| formula | symmetry | case | functional | remark | result |
|---|---|---|---|---|---|
| Tb4Ti2Sn3As9 | P-4m2 | (001) surface | an ML model of the study of adsorption in HSE06 (starting from r²SCAN's structures) | - | HSE06 adsorption energy of CO -0.4 eV |
| interface of BiSc₀.₅Al₀.₅O₃ with NaSb₀.₇₅Ta₀.₂₅O₃, pseudomorphic on SrSn₀.₇₅Ti₀.₂₅O₃(001) | - | - | an ML model of a dielectric-dependent hybrid+SOC | this method failed a lab check | conduction band step from the first layer to the second layer -0.7 eV |
| (0001) ZnMgCaF₆ surface | P3̄1c | from the bulk band edges | ML-r2SCAN meta-GGA | - | ionization potential (IP) 8.8 eV |
| Fe₆Nb₆C | Fd3̄m | - | ML-r2SCAN meta-GGA | - | plasma frequency 1.9 eV |
| In3BiTe | P3m1 | (0001) surface | ML-RPBE | - | RPBE-calculated oxygen adsorption energy ΔE_O* 0.8 eV |
| Pnma SrGd2O4(001) on Fm-3m Li2Se(110) | - | - | ML-r²SCAN+rVV10 with HSE06 band edges | 4f levels left out | valence band step from the substrate to the film -1.1 eV |
| (112̄0) Mg₆B₂N surface | P3̄m1 | - | ML-r2SCAN meta-GGA | - | work function φ 3.5 eV |
| SnNi₂Y | Fm3̄m | - | ML-r2SCAN meta-GGA | - | plasma frequency 4.1 eV |